Rough figures, taken from calculations and perturbed at random

Compound	Symmetry	System	Theory	Migration energy barrier along the [0 0 1] direction [eV]
TiO2 (titania)	P42/mnm	Au diffusing interstitially, rutile, q = +1	approximate r2SCAN	0.43